an ML model of the study of adsorption in HSE06 (starting from r2SCAN's structures) predicts that the (2-1-13) surface of HoCr(BO3)2 (R-3) has an oxygen adsorption energy calculated with the HSE06 hybrid functional of 2.4 eV.
an ML model of the study of adsorption in HSE06 (starting from r2SCAN+rVV10's structures) predicts that the AsCo2(116) surface (I4_1/amd) has a sulfur adsorption energy calculated with the HSE06 hybrid functional of -1.4 eV.
ML-DFT-r2SCAN gives the LaCu3O4(110) surface (Pm-3n) a DFT-r2SCAN adsorption energy of atomic hydrogen of -1.2 eV.
an ML model of the study of adsorption in HSE06 (starting from r2SCAN's structures) predicts that the YSc2Ti5N7(100) surface (P222_1) has a hydrogen adsorption energy calculated with the HSE06 hybrid functional of -0.8 eV.
an ML model of the study of adsorption in HSE06 (starting from r2SCAN's structures) predicts that the (001) surface of Sc3TiRh4 (P4/mmm) has a sulfur adsorption energy calculated with the HSE06 hybrid functional of -3.0 eV.
ML-RPBE gives the (10-10) surface of Ag2TiAlSi (P3m1) a hydrogen adsorption energy calculated with the RPBE functional of -0.3 eV.
ML-RPBE gives the ScCoSi(001) surface (P4/nmm) a hydrogen adsorption energy calculated with the RPBE functional of -0.1 eV.
ML-RPBE gives the TaRu3C(310) surface (Pm-3m) a sulfur adsorption energy calculated with the RPBE functional of -2.4 eV.
ML-BEEF-vdW, on RPBE's structures gives the Nb4BTe5(112) surface (C2/m) a BEEF-vdW adsorption energy of OOH of 3.2 eV.
ML-DFT-r2SCAN predicts that the FeCu2Al4(100) surface (I4/mmm) has a DFT-r2SCAN adsorption energy of atomic oxygen of -1.8 eV.
an ML model of the study of adsorption in HSE06+D4 (starting from r2SCAN's structures) predicts that the MnFe3C2(001) surface (Pm) has an energy of adsorption of OH from the D4-corrected HSE06 hybrid functional of -0.6 eV.
ML-RPBE gives the Hf8Al(114) surface (I4/mmm) an oxygen adsorption energy calculated with the RPBE functional of -3.2 eV.